## Cu4Au9In13 [P-6m2, no. 187]
ML-r²SCAN results
predicted band gap: 0.00 eV

## orthorhombic SrCO3(001) deposited on cubic BaS(100)
ML-r2SCAN+rVV10 with HSE06 band edges results
valence band offset ΔEv (positive if lower in BaS): -1.99 eV

## amorphous germanium-arsenic-tellurium (14 at.% Ge, 23 at.% As and 63 at.% Te)
ML-HSE results
remark: a learned potential made the glass
predicted band gap excluding tail states: 1.33 eV

## LaCoRhSn2 [P4/nmm, no. 129]
ML-r²SCAN results
formation energy per atom: -0.57 eV/atom

## a-Sr0.6Nd0.4O0.87N0.22 on top of 1L WS2
ML-r2SCAN with hybrid band edges results
remark: a learned potential made the glass; this method failed a lab check; 4f levels left out
conduction band offset ΔEc (positive if lower in WS2): 1.90 eV

## C18H30N4S2 [P-1, no. 2]
ML-r2SCAN, averaged at 300 K, over all directions results
average effective mass of holes: 8.0 mₑ

## Ni4Pt11CdSe2 [P4/mmm]
ML-r²SCAN results
predicted band gap: 0.00 eV

## LaAlO3/LaAlxSc1−xO3 (x = 0.75) heterostructure on a (001) PrScO3 substrate
an ML model of a dielectric-dependent hybrid with spin–orbit coupling results
remark: this method failed a lab check
conduction band offset ΔEc (positive if lower in LaAlO3): 0.55 eV

## RaGa4O7 [C2/c, no. 15]
ML-r²SCAN results
Tr(κL)/3 of the isotopically pure material at 300 K (BTE, r2SCAN functional): 4.2 W/(m·K)

## C6H12MnO14Cl2 [P-1, no. 2]
ML-r2SCAN+U+rVV10 and HSE06 results
high-frequency dielectric constant: 2.60

## Mg3O2Se [P3]
ML-r2SCAN+rVV10 results
predicted band gap: 2.43 eV

## Cu6GaGe [I4_1/acd, no. 142]
ML-r²SCAN results
predicted band gap: 0.00 eV